Machine-learning estimates, not calculations

We ran ML-predicted HSE06 on interstitial Sn diffusion in ZnTe [F-43m] (zinc-blende, charge +2) and found that its activation energy for migration is 1.08 eV.
We ran ML-estimated HSE06 on the Re-on-Al substitution paired with the Ge_Al substitutional defect at nearest-neighbour distance in θ-Al2O3 and found that its binding energy (positive if they attract) (Ge_Al(+1) + Re_Al(+1) → Ge_Al–Re_Al(+2)) is -0.5 eV.
When diffusing F interstitials in charge state +1 in germanium is calculated with ML-estimated HSE06, the migration energy is 1.71 eV.
When the nearest-neighbour configuration of Li at a site normally held by Ga and Sb at a site normally held by Ga in monoclinic Ga2O3 is calculated with ML-estimated HSE06, the defect-pair binding energy for Li_Ga(0) + Sb_Ga(+2) → Li_Ga–Sb_Ga(+2) is 0.57 eV.
We ran ML-estimated HSE06 on the first-neighbour pair formed by P on the Si sublattice and the As_O substitutional defect in α-quartz SiO2 [P3221] and found that its binding energy of the pair in charge state 0 is 2.46 eV.
When interstitially diffusing P in the +1 charge state in HfSiO4 [I41/amd] (zircon-type) is calculated with ML-estimated r2SCAN, the long-range migration barrier is 1.08 eV.
When the nearest-neighbour pair of a vacancy left by a missing Hf atom and substitutional O on the Hf site in monoclinic HfO2 is calculated with estimated HSE06, the energy released by the reaction O_Hf(-4) + v_Hf(-4) → O_Hf–v_Hf(-8) is -1.54 eV.
We ran ML-estimated HSE06 on Hf(i) with charge +2 in zinc-blende BAs and found that its diffusion barrier is 2.44 eV.
When the first-neighbour pair formed by a vacancy on the N sublattice and substitutional Y on the Ga site in wurtzite GaN is calculated with estimated HSE06, the neutral-state association energy is 0.85 eV.
When a substitutional germanium atom neighboring vanadium at an interstitial site in silicon-I is calculated with estimated HSE06 (remark: shallow levels aren't counted), the (1+/0) defect level above the top of the valence band is 1.01 eV.
We ran ML-HSE06 on an extra, interstitial Co atom beside substitutional Mo on the Zn sublattice in wurtzite ZnO [P63mc] and found that its binding energy (positive if they attract) (Mo_Zn(+2) + Co_i(+2) → Mo_Zn–Co_i(+4)) is -1.83 eV.
We ran estimated HSE06 on the 1NN complex of an extra C atom between lattice sites with one Te atom in place of a host C atom in 3C-SiC and found that its binding energy (positive if they attract) (Te_C(+2) + C_i(+1) → Te_C–C_i(+3)) is -1.04 eV.
When Ru_i with charge +2 in BN (zinc-blende) is calculated with ML-r2SCAN, the activation energy for migration is 3.1 eV.
We ran ML-estimated HSE06 on tin substituting for indium next to a Te_O substitution in InGaZnO4 [P2/m] (an ordered alloy) and found that its binding energy (positive if they attract) (Sn_In(+1) + Te_O(+4) → Sn_In–Te_O(+5)) is -1.42 eV.
We ran ML-predicted HSE06 on a complex of substitutional S on the N site and substitutional K on the Al site at nearest-neighbour separation in wurtzite AlN and found that its pair binding energy at total charge -1 is 1.35 eV.
We ran ML-predicted r²SCAN on diffusion of interstitial vanadium in zinc-blende GaP [No. 216] (+3 charge state) and found that its migration barrier is 1.45 eV.